orthorhombic BiRu2O5 in Pnn2, interchange of one Bi atom and one Ru atom, charge: 0; ML-DFT-r2SCAN; energy to exchange two nearby atoms 2.7 eV
Ra3AlN3 in P21/c; ML-DFT-r2SCAN; bulk modulus 52 GPa